These calculated values have been blurred a little, so none is exact.

As for Ca on Ga's site next to Mg on Ga's site in wurtzite GaN (P63mc), the binding energy of the complex (> 0 is attractive) for neutral defects with approximate DFT-HSE06 comes out at about 0.79 eV.
In this work, the energy difference ΔE (substitutional site in the 3rd Ge atomic plane minus main interfacial site) for Pb in place of Ge or Si at the interface of Si0.5Ge0.5 on Ge(001) (1.55×10¹⁴ per cm²) (remark: the alloy is an ordered stand-in) at the approximate DFT-r2SCAN level is about 0.01 eV.
Estimated conduction band offset (TcP3 relative to Ca2PI) for orthorhombic TcP3(100)/rhombohedral Ca2PI(10-11) (approximate r2SCAN+rVV10 with HSE06 band edges): -0.51 eV.
The short answer is that the approximate HSE06 + SOC conduction band offset (ZnSe0.375Te0.625 relative to InP) for the InP/ZnSe1−xTex (x = 0.625) heterojunction on a (110) InP substrate (remark: this method failed a lab check: barrier for electrons) is about 0.67 eV.
This section concerns Ga on As's site next to Mg on Ga's site in zinc-blende GaAs (F-43m), whose (−/2−) CTL below the CBM in approximate DFT-HSE06 is -0.35 eV.
[approximate DFT-HSE06] The metastable (0/−) CTL below the CBM for a Si-on-N antisite complexed with a Si-on-N antisite in beta-silicon nitride is 0.54 eV.
Based on approximate r2SCAN+rVV10 with HSE06 band edges, the conduction band offset (Ba2CaWO6 relative to RuSb2) for tetragonal Ba2CaWO6(112)/orthorhombic RuSb2(010) is estimated at 0.77 eV.
If approximate PBE0 is used for F on O's site next to Zr on Al's site in α-Al2O3 (R-3c), the resulting binding energy of the complex (> 0 is attractive) for F_O′ + Zr_Al× ⇌ (F_O-Zr_Al)′ is 2.16 eV.
For reference, the approximate DFT-r2SCAN binding energy of the complex (> 0 is attractive) for Si_La′ + Sr_La′ ⇌ (Si_La-Sr_La)′′ for Si on La's site next to Sr on La's site in hexagonal La2O3 (P-3m1) is about 0.01 eV.
What does approximate DFT-HSE06 give for the binding energy of the complex (> 0 is attractive) for neutral defects of a F-on-O substitution complexed with a F-on-O substitution in monoclinic zirconium dioxide? about -0.05 eV.
For a HfNI/SnS van der Waals heterostructure (remark: this method failed a lab check: barrier for holes), the approximate r2SCAN+rVV10 with HSE06 band edges valence band offset (SnS relative to HfNI) is 0.35 eV.
For P42/nmc ZrO2(100) on Pm-3m LaAlO3(110), we find the approximate r2SCAN+rVV10 with HSE06 band edges valence band offset (ZrO2 relative to LaAlO3) to be 0.41 eV.
At the approximate HSE06 + SOC level, the conduction band offset (In0.75Al0.25P0.3125Sb0.6875 relative to GaP0.0625Sb0.9375) for the GaP1−xSbx (x = 0.9375)/In0.75Al0.25P0.3125Sb0.6875 heterojunction on a (001) GaSb substrate is -0.26 eV.
